Machine-learning estimates, not calculations

We ran estimated r2SCAN+rVV10 on Sc3InN(110) deposited on Tc(10-11) and found that its work of separation is 3.1 J/m^2. When Ta5Si3(110) deposited on NbIr(101) is calculated with estimated r2SCAN+rVV10, the work of separation is 4.6 J/m^2. When CuAl(001) deposited on Ti3AlC(110) is calculated with estimated r2SCAN+rVV10, the work of separation is 4 J/m^2. When tetragonal YSi2(101) deposited on GdSb(100) is calculated with estimated r2SCAN+rVV10, the work of separation is 1.4 J/m^2. We ran estimated r2SCAN+rVV10 on V(111) deposited on ZrNi3(10-10) and found that its work of separation is 4.7 J/m^2. We ran estimated r2SCAN+rVV10 on TaN(10-10) (P-62m) deposited on V(110) and found that its work of separation is 5.2 J/m^2. When ZrB12(110) deposited on Cu2GeTe3(010) is calculated with estimated r2SCAN+rVV10, the work of separation is 1.5 J/m^2. We ran estimated r2SCAN+rVV10 on Pmc21 InGaN2(100) [wurtzite (11-20)] on Pnma SrSnO3(010) and found that its work of separation is 3.1 J/m^2.